Rough figures, taken from calculations and perturbed at random

We ran approximate HSE06 on C on O's site next to interstitial Cu in monoclinic HfO2 (remark: C_O–Cu_i(+7) may not be converged; the host may rearrange around C_O(+6); C_O(+6) may not be converged; a level of C_O–Cu_i may be missing) and found that its energy released by the reaction C_O(+6) + Cu_i(+1) → C_O–Cu_i(+7) is 0.07 eV.